Surrogate-model predictions

1. monoclinic HfO2, interstitial B atoms in charge state -1: ML-r2SCAN kinetic barrier to long-range diffusion 1.81 eV